Surrogate-model predictions

With surrogate r²SCAN+rVV10, we obtain for the tetragonal In(101)/tetragonal GeO2(110) interface (remark: this method failed a lab check: work of separation) a work of separation (WoS) of 0.84 J m⁻². With surrogate r²SCAN+rVV10, we obtain for P6/mmm MgB2(0001) on I4/mmm NbGa3(112) a work of separation (WoS) of 3.82 J m⁻². With surrogate r²SCAN+rVV10, we obtain for the tetragonal Sn(100)/hexagonal MoC(10-10) interface a work of separation (WoS) of 2 J m⁻². Calculations on the hexagonal Tb(10-10)/orthorhombic OsP2(010) interface with surrogate r²SCAN+rVV10 (remark: this method failed a lab check: work of separation) yield a work of separation (WoS) of 3.29 J m⁻². With surrogate r²SCAN+rVV10, we obtain for the tetragonal CdGeAs2(110)/cubic SrF2(110) interface a work of separation (WoS) of 0.55 J m⁻². With surrogate r²SCAN+rVV10, we obtain for the trigonal CaZn2P2(0001)/tetragonal CuInS2(110) interface a work of separation (WoS) of 0.63 J m⁻². With surrogate r²SCAN+rVV10, we obtain for the cubic YAg(110)/cubic Pd3Sn(111) interface a work of separation (WoS) of 2.91 J m⁻². Calculations on P6422 TaSi2(0001) on F-43m ZnSe(110) with surrogate r²SCAN+rVV10 (remark: this method failed a lab check: work of separation) yield a work of separation (WoS) of 1.13 J m⁻². With surrogate r²SCAN+rVV10, we obtain for the cubic Ag(100)/cubic LaMg(100) interface a work of separation (WoS) of 1.97 J m⁻². Calculations on the tetragonal W2B(101)/cubic LaMg3(110) interface with surrogate r²SCAN+rVV10 yield a work of separation (WoS) of 3.03 J m⁻². Calculations on the tetragonal TiAl(101)/hexagonal MgB2(0001) interface with surrogate r²SCAN+rVV10 yield a work of separation (WoS) of 5.18 J m⁻². With surrogate r²SCAN+rVV10, we obtain for the cubic Cu3Au(110)/cubic Cu(100) interface a work of separation (WoS) of 3.4 J m⁻².